Q: What does ML-r2SCAN+rVV10 give for a two-layer TaPtTe5 slab (remark: this method failed a lab check)?
A: The work of separation is 0.348 J/m².

Task: estimate the ML-r2SCAN+rVV10 result for amorphous Ti52Nb48 oxynitride with 50% N (remark: a learned potential made the glass).
Answer: density 4.76 g/cm³

Q: What does ML-r2SCAN with HSE06's shift give for amorphous zirconium aluminum phosphorus oxide (Al/(Zr+Al+P) = 0.25, P/(Zr+Al+P) = 0.11) (remark: a learned potential made the glass; this method failed a lab check)?
A: The predicted Tauc gap is 5.32 eV.

Q: What does ML-HSE06 give for La3Cu7Sb6Pd3PtRh3 in P1?
A: The predicted band gap is 0.00 eV.

Task: estimate the ML-r²SCAN result for Ba2ZnWN4 in I-4m2.
Answer: hole mass 1.41 m_e

Q: What does ML-HSE06 give for a substitutional aluminum impurity at the zinc site in MgZn4S5 in P3m1 (remark: further charges may be stable)?
A: The transition level above valence band (+1/0) is 3.43 eV.

Task: estimate the ML-r2SCAN with HSE06's shift result for amorphous titanium silicon tantalum oxide (Si/(Ti+Si+Ta) = 0.39, Ta/(Ti+Si+Ta) = 0.03) (remark: a learned potential made the glass; this method failed a lab check).
Answer: predicted Tauc gap 4.37 eV

Q: What does ML-r2SCAN with HSE06's shift give for a-As–Te–Se (21 at.% As, 57 at.% Te and 22 at.% Se) (remark: a learned potential made the glass; this method failed a lab check)?
A: The predicted Tauc gap is 0.72 eV.

Task: estimate the ML-r2SCAN with HSE06 band edges result for the 6H-SiC(000-1)–TiPt3 interface (remark: this method failed a lab check).
Answer: electron barrier 0.90 eV

Task: estimate the ML-r2SCAN with HSE06's shift result for amorphous Y49Al37Ti14 oxide (remark: a learned potential made the glass; this method failed a lab check).
Answer: predicted Tauc gap 4.59 eV

Q: What does an ML model of a dielectric-dependent hybrid with spin–orbit coupling give for the β-Al0.5In0.25Y1.25O3/β-(Al0.375Ga0.625)2O3 interface grown on β-In0.5Ga1.5O3(010) (remark: this method failed a lab check)?
A: The electron barrier from the first layer into the second is -0.95 eV.

Q: What does ML-DD-RSH-CAM give for a substitutional sulfur impurity at the fluorine site in BaF2 (barium fluoride) in Fm-3m (remark: further charges may be stable)?
A: The transition level above valence band (0/-1) is 7.16 eV.

Q: What does ML-r²SCAN give for K2Ba3O4 in R-3m?
A: The predicted band gap is 2.53 eV.

Q: What does ML-r²SCAN give for the (001) face of Lu2CrAl4Mg2 in I4/mmm?
A: The adsorption energy of OH by r2SCAN is -1.78 eV.

Task: estimate the ML-r2SCAN+rVV10 on a learned potential's paths result for oxygen vacancy diffusion in Sn3O4 (tritin tetroxide) in P2_1/c (ion charge: -2, path: the easiest).
Answer: migration barrier 0.79 eV

Q: What does an ML model of the study of a defect (r2SCAN, against HSE06's band edges) give for interstitial Rh in Hf3SiO8 in I-42m (remark: further charges may be stable)?
A: The defect's formation energy in mid-gap, under the growth that favours it is 5.29 eV.

Q: What does ML-r2SCAN+rVV10 give for Bi4MnSe7 in Cm (remark: without LO-TO splitting)?
A: The top optical phonon is 204 cm⁻¹.

Q: What does ML-r²SCAN give for a crystalline La3TiN4/a-Al2O3 stack, with 4.5 interfacial O atoms per nm² (remark: a learned potential made the glass; this method failed a lab check)?
A: The effective work function is 3.70 eV.

Q: What does ML-r2SCAN+rVV10 with HSE06 band edges give for an antimony interstitial in BAlSb2 in R3m (remark: further charges may be stable)?
A: The transition level above valence band (+1/0) is 0.34 eV.

Task: estimate the ML-HSE06 result for Sc2MnSn2 in C2/m.
Answer: predicted band gap 0.00 eV

Q: What does ML-r2SCAN+rVV10 give for the (112) surface of YTc4Si in Cmcm?
A: The surface energy is 2.40 J/m².

Task: estimate the ML model of a dielectric-dependent hybrid with spin–orbit coupling result for AgNb0.75Sb0.25O3/Ca0.5Pb0.5Sn0.5Ti0.5O3 on Ca0.5Pb0.5Sn0.5Ti0.5O3(001) (remark: this method failed a lab check).
Answer: hole barrier from the first layer into the second -0.60 eV

Task: estimate the ML-DD-RSH-CAM result for a selenium-on-zinc antisite defect in Zn3SeS2 in Imm2 (remark: further charges may be stable).
Answer: transition level above valence band (0/-1) 2.43 eV

Task: estimate the ML-r2SCAN+rVV10 result for amorphous tantalum zinc aluminum oxide (Zn/(Ta+Zn+Al) = 0.25, Al/(Ta+Zn+Al) = 0.07) (remark: a learned potential made the glass).
Answer: Young's modulus 95 GPa